Neural-network predictions for real and hypothetical materials.

Crystal	Method	Unrelaxed work of separation W_sep [J/m^2]
single-layer MoSe2/Cu(111) interface	ML-r²SCAN+rVV10	0.91
single-layer GaTe/Rh(111) interface	ML-r²SCAN+rVV10	1.46